Surrogate-model predictions

crystal & theory & remark & work of separation [J/m²] \\
\hline
tetragonal BaHI(001) covered by hexagonal Dy(10-11) & estimated r²SCAN+rVV10 & this method failed a lab check: work of separation & 0.53 \\
Pm-3m RbGeI3(100) on Pnma CuSbS2(001) & estimated r²SCAN+rVV10 & - & 0.32 \\
Cmcm ZrSi(001) on P63/mmc CuS(0001) & estimated r²SCAN+rVV10 & - & 2.21 \\
Sr(111)/CrB-structured VB(101) & estimated r²SCAN+rVV10 & this method has passed no lab check, and failed one on pairs that react & 2.13 \\
cubic Mg3NF3(100) covered by cubic ZnFe2O4(100) & estimated r²SCAN+rVV10 & - & 1.64 \\
rhombohedral KPrS2(10-14) covered by B1 MgO(100) & estimated r²SCAN+rVV10 & - & 0.41 \\
trigonal SrMg2Bi2(10-11) covered by monoclinic LaTaO4(001) & estimated r²SCAN+rVV10 & - & 0.99 \\
tetragonal LaOBr(001) covered by rhombohedral CuRhO2(01-12) & estimated r²SCAN+rVV10 & - & 0.56 \\
Cu(001)/orthorhombic perovskite-structured LaInO3(100) & estimated r²SCAN+rVV10 & this method failed a lab check: a work of adhesion's change between two substrates & 1.44 \\
Cmcm Nb2B3(010) on Pm-3m YAg(110) & estimated r²SCAN+rVV10 & - & 2.9 \\
tetragonal VNi3(001) covered by trigonal Ti2O(10-10) & estimated r²SCAN+rVV10 & - & 5.33 \\
Fm-3m Ag(110) on Pmmn Cu3Al(021) & estimated r²SCAN+rVV10 & - & 2.62 \\
cubic GaAs(100) covered by B2 TbZn(100) & estimated r²SCAN+rVV10 & this method failed a lab check: work of separation & 3.01 \\
tetragonal LuVO4(100) covered by hexagonal MoP(10-11) & estimated r²SCAN+rVV10 & this method failed a lab check: work of separation & 1.07 \\
I4/mcm CoSn2(110) on P4/nmm Ta2Se(001) & estimated r²SCAN+rVV10 & - & 0.5 \\
Fm-3m Pt(100) on R3m Ga3PO7(11-20) & estimated r²SCAN+rVV10 & this method failed a lab check: work of separation & 2.02 \\